According to ML-r²SCAN, Mo₂V₂Si (Cmcm) has a plasma frequency of 3.51 eV.
At the ML-r²SCAN level, In₉Ni₄Y₁₁ (Cmmm) shows a plasma frequency of 2.71 eV.
At the ML-r²SCAN level, Ca2PdCuP2 (P-6m2) shows a plasma frequency of 3.72 eV.
At the ML-r²SCAN level, CuSc₂YC (P4/mmm) shows a plasma frequency of 2.81 eV.
At the ML-r²SCAN level, Ru₁₀Re₂CuIn₂Sc₁₈ (R3) shows a plasma frequency of 2.25 eV.
According to ML-r2SCAN+rVV10, Cu₄NiP₂ (I4/m) has a plasma frequency of 3.91 eV.
At the ML-r²SCAN level, AgBa₂ (P4/mmm) shows a plasma frequency of 3.20 eV.
According to ML-r²SCAN, InCsC₄ (P6/mmm) has a plasma frequency of 4.14 eV.